# Neural-network predictions (not calculations)

formula, symmetry, system, method, remark, (0/-1) level relative to the valence band maximum [eV]
zinc tin arsenide, I-42d, point defect Sn_{As}, ML-DD-RSH-CAM, further charges may be stable, 0.44
AlAs, F-43m, Mg on Al's site, ML-DD-RSH-CAM, further charges may be stable, 0.17
Ca2 O4 Ti1, Pnma, point defect Er_{Ti}, ML-HSE06, further charges may be stable; 4f levels left out, 1.38
Rb2Li14Pb3O14, Immm, F on O's site, ML-r2SCAN with HSE06 band edges, further charges may be stable, 2.90
Tm3B5O12, Pmna, Mg on Tm's site, ML-r2SCAN with HSE06 band edges, further charges may be stable; 4f levels left out, 1.46
La1 Na1 S4 Si1, P21, point defect Na_{La}, ML-r2SCAN with HSE06 band edges, further charges may be stable, 0.90
InGa6AuN8, Im-3, Au vacancy, ML-r2SCAN with HSE06 band edges, further charges may be stable, 0.85
Au3NbTe4, P-43m, Co on Nb's site, ML-r2SCAN+rVV10 with HSE06 band edges, further charges may be stable, 0.32
Ca6 K2 O15 Si4, P2/c, point defect Pt_{Ca}, ML-r2SCAN with HSE06 band edges, further charges may be stable, 4.15
Si2SeTe3, Cm, Se vacancy, ML-r2SCAN+rVV10 with HSE06 band edges, further charges may be stable, 1.62
Zn2TeSe, I-42d, V on Zn's site, ML-HSE06, further charges may be stable, 2.42
antimony selenide, C2/m, point defect N_{Se}, ML-r2SCAN+rVV10 with HSE06 band edges, further charges may be stable, 0.00
SrB2Se6, Cmce, N on Se's site, ML-r2SCAN with HSE06 band edges, further charges may be stable, 0.79
Al1 Cu2 In1 S4, I-42m, point defect Nb_{S}, ML-r2SCAN with HSE06 band edges, further charges may be stable, 1.36
N4 W1 Zn3, Pmn21, point defect V_{W}, ML-r2SCAN with HSE06 band edges, further charges may be stable, 2.70
lanthanum oxyorthosilicate, C2/c, point defect Zr_{La}, ML-r2SCAN with HSE06 band edges, further charges may be stable, 6.00
strontium fluoride, Fm-3m, point defect F_{i}, ML-HSE06, further charges may be stable, 1.82
O4 Sc1 Y1, Cm, point defect N_{O}, ML-DD-RSH-CAM, further charges may be stable, 3.70
AgCd2GaS4, Pmn21, Mg on Ga's site, ML-r2SCAN with HSE06 band edges, further charges may be stable, 0.32
C2 Ge4 S1 Se1, I-4, point defect Co_{Ge}, ML-HSE06, further charges may be stable, 0.40
orthorhombic dicalcium stannide, -, point defect V_{Ca}, ML-r2SCAN with HSE06 band edges, further charges may be stable, 0.00
NaTl2PaTe4, P2/m, N on Te's site, ML-r2SCAN with HSE06 band edges, further charges may be stable, 0.04
osmium ditelluride, Pnnm, point defect F_{Te}, ML-r2SCAN with HSE06 band edges, further charges may be stable, 0.51
Te, R-3, N on Te's site, ML-DD-RSH-CAM, further charges may be stable, 0.00
B1 F1 Mg2 O3, Pnma, point defect N_{O}, ML-DD-RSH-CAM, further charges may be stable, 4.74
B1 Ba2 Cu1 O5, C2, point defect Sn_{Ba}, ML-HSE06, further charges may be stable, 1.87
Y3GaS6, Cmc21, Ta on Ga's site, ML-r2SCAN with HSE06 band edges, further charges may be stable, 2.80
W2Se3S, P3m1, W vacancy, ML-r2SCAN+rVV10 with HSE06 band edges, further charges may be stable, 0.60
Al1 Ga3 N24 Y20, C2/m, point defect N_{i}, ML-HSE06, further charges may be stable, 1.19
arsenic triselenide, P21/c, point defect C_{As}, ML-HSE06, further charges may be stable, 0.73
Ag2 Ba1 Ge1 Se4, I222, point defect S_{Se}, ML-r2SCAN+rVV10 with HSE06 band edges, further charges may be stable, 0.93
BaSrZn2O2Se2, P3m1, N on Se's site, ML-r2SCAN with HSE06 band edges, further charges may be stable, 1.22